The following values are all machine-learning estimates of the named functional's results, rather than calculations or measurements. Some random noise has been added.

Checked the surrogate HSE06 defect binding energy (pair and separate parts all uncharged, positive means bound) for a defect pair in single-layer MoSe2 with the phosphorus-on-Se substitution next to nitrogen occupying one Se site and got 0.8 eV.
The E_b (> 0 is attractive) for neutral defects obtained with surrogate HSE06 for Pdᵢ–Crᵢ in zinc-blende gallium phosphide is about 1.3 eV.
For reference, the surrogate HSE06 binding energy (positive if they attract) (between neutral defects) for Li<sub>i</sub>-B<sub>Ga</sub> in InGaZnO<sub>4</sub> (P2/m, monoclinic, ordered alloy structure) is 1.9 eV.
Within the surrogate HSE06 approximation, the binding energy (positive if they attract) (between neutral defects) for the $\mathrm{Cl_{O}}$-$\mathrm{O_{i}}$ complex in zinc monoxide (ZnO) takes the value about 0.5 eV.
Note that the surrogate HSE06 binding energy (positive if they attract) (between neutral defects) for the H<sub>F</sub>–Na<sub>Ca</sub> pair in CaF<sub>2</sub> (Fm-3m) is 0.7 eV.
For zirconium occupying one Mo site paired with the calcium-on-Mo substitution at nearest-neighbour distance in single-layer MoS2, surrogate HSE06 gives the neutral-state binding energy as about 0.52 eV.
In surrogate HSE06, the pair binding energy (isolated defects minus complex) for neutral defects associated with a defect pair of an antimony dopant on an oxygen site and interstitial silver in rutile SnO2 is about 1.41 eV.
The surrogate HSE06 data give the complex binding energy (neutral defects, positive if bound) for the nitrogen interstitial paired with a vacancy on the gallium sublattice in IGZO (P2/m, no. 10, compositionally ordered alloy) as 4.2 eV.
When the nearest-neighbour pair of the nickel adatom and the nitrogen adatom in single-layer WS2 is treated with surrogate HSE06, the defect-pair binding energy (all species neutral, positive for attraction) is 3.1 eV.
If surrogate HSE06 is used for Bi on P's site next to Si on P's site in zinc-blende GaP (F-43m), the resulting E_bind (neutral defects, isolated defects minus complex) is -0.2 eV.
Q: What is the surrogate HSE06 binding energy (drop in energy from two distant neutral defects to one neutral pair) for the Sb_S substitutional defect adjacent to an extra tantalum atom on the monolayer in single-layer MoS2? A: -0.7 eV.
Next is a vacancy of Cd next to interstitial Ti in zinc-blende CdTe (F-43m), where surrogate HSE06 puts the pairing energy for neutral pair from neutral constituents (positive = bound) at 3.3 eV.
The table lists the surrogate HSE06 complex binding energy for neutral pair from neutral constituents (positive if bound) for a P–Na defect pair (P_Te–Na_i) in CdTe as about 1.7 eV.
Going by surrogate HSE06, the binding energy E<sub>b</sub> for neutral defects (positive if bound) for In on Hf's site next to Pt on Hf's site in HfZrO4 (Pc, an ordered alloy) should be 0.7 eV.
Within surrogate HSE06, the binding energy of the complex (neutral pair from neutral constituents, positive means attraction) for the complex formed by a Ga-site vacancy and a Mo interstitial in zinc-blende GaP (F$\bar{4}$3m) comes to about 4.5 eV.
The surrogate HSE06 data give the pair binding energy (energy released on pairing) for neutral defects for the Br_F–S_F complex in fluorite calcium fluoride as about 0.67 eV.
The short answer is that the surrogate HSE06 binding energy Eb for neutral defects (positive = bound) for the aluminum–titanium complex (Al_i–Ti_i) in 2H-WSe2 (P63/mmc, no. 194) is about 0.7 eV.
The value we adopt for the surrogate HSE06 binding energy E_b (positive = bound) for neutral defects of oxygen-site hydrogen complexed with the chlorine interstitial in rhombohedral perovskite lanthanum aluminate is 3.7 eV.
